| Compound | Space group | System | Functional | Remark | Result |
|---|---|---|---|---|---|
| melt-quenched amorphous Sr$_{78}$H$_{13}$C$_9$ (2.322 g/cc) | - | - | ML-r2SCAN+rVV10 | a learned potential made the glass | formation energy E$_f$ -0.04 eV/atom |
| β-AlGaO3/β-Al0.5In0.25Ga1.25O3 on β-Al0.75Ga1.25O3(−201) | - | - | an ML model of a dielectric-dependent hybrid with spin–orbit coupling | this method failed a lab check | CBM of β-Al$_{0.5}$In$_{0.25}$Ga$_{1.25}$O$_3$ relative to β-AlGaO$_3$ -0.63 eV |
| C1 Mg23 Y6 | Fm$\bar{3}$m | (111) slab | ML-r²SCAN | - | work function Φ 3.58 eV |
| tetragonal zirconia(001) on top of InPS$_4$(100) | - | - | ML-r2SCAN+rVV10 with HSE06 band edges | - | VBM of ZrO$_2$ relative to InPS$_4$ -1.68 eV |